Surrogate-model predictions

Formula & Symmetry & Case & Method & Migration barrier [eV] \\
\hline
InP & - & migration of the Nb interstitial, q = +5 & ML-r2SCAN & 2.54 \\
ZrO2 & P4_2/nmc & migration of the As interstitial, tetragonal, q = +1 & surrogate HSE06 & 1.39 \\
SiC & P6_3mc & vacancy-mediated N diffusion on the C sublattice, 4H, q = +1 & estimated r2SCAN & 4.06 \\
MoS2 & P6_3/mmc & migration of the Ta interstitial, bulk 2H, q = 0 & ML-estimated HSE06 & 1.6 \\
ZnO & - & migration of the I interstitial, q = -1 & ML-r2SCAN & 0.75 \\
Ge & - & migration of the Si interstitial, q = 0 & ML-r2SCAN & 0.56 \\
TiO2 & P4_2/mnm & migration of the Cl interstitial, rutile, q = +3 & estimated r2SCAN & 1.27 \\
ZrSiO4 & I4_1/amd & migration of the In interstitial, zircon-type, q = +1 & surrogate HSE06 & 0.23 \\
Al2O3 & C2/m & migration of the Pt interstitial, θ-phase, q = +1 & estimated r2SCAN & 0.61 \\
Ga2O3 & C2/m & migration of the He interstitial, β-phase, q = 0 & estimated HSE06 & 0.54 \\
Cu2O & Pn-3m & migration of the Fe interstitial, cuprite, q = +2 & surrogate r2SCAN & 0.62 \\
ZnS & F-43m & vacancy-mediated As diffusion on the S sublattice, zinc-blende, q = -1 & ML-estimated r2SCAN & 2.65 \\
TaC & Fm-3m & vacancy-mediated K diffusion on the Ta sublattice, rock-salt & ML-r2SCAN & 4.48 \\
ZnSe & - & migration of the W interstitial, q = +1 & ML-r2SCAN & 0.98 \\